| formula | space group | functional | saturation magnetization [T] |
|---|---|---|---|
| GaCo7As4 | P-3m1 | ML-r²SCAN | 0.051 |